Properties predicted by machine learning (not first-principles results):

With ML-r2SCAN with HSE06 band edges, we obtain for a Zn-on-Cd antisite in Zn2CdSe3 (Cc) (in the growth that favours it most) (remark: further charges may be stable) a formation energy with Fermi level at valence band top (charge +2) of 1.0 eV.
With ML-r2SCAN with HSE06 band edges, we obtain for a Fe-on-W antisite in orthorhombic W3Fe2O12 (in the growth that favours it most) (remark: further charges may be stable) a formation energy with Fermi level at valence band top (charge +2) of 1.5 eV.